Estimates, from a fitted model

# ML-estimated heat of formation [eV atom⁻¹]; ML-estimated Youngs modulus [GPa]; ML-estimated volume per atom [Å³]; ML-estimated highest phonon frequency [meV]
RbSnO3 -1.80 113 15.62 81
Sm2GeO5 -3.23 132 14.42 100
KNaSnCl6 (potassium sodium tin chloride) -1.63 15.2 27.7 40
LuBr3O9 -0.64 47.5 15.16 110
ZnC4F6 (P-1, triclinic) -1.43 21.2 12.68 200
Ge3Co -0.11 163 15.67 36
NaIO2 (P4_2/ncm, tetragonal) -1.02 36.0 17.45 87
ZnSiSe3 -0.70 49.0 23.6 64